# Values estimated by a neural network

Calculations on ML h-BN supported on TiN(100) with ML-r2SCAN+rVV10 yield an unrelaxed work of adhesion of 0.41 J m-2.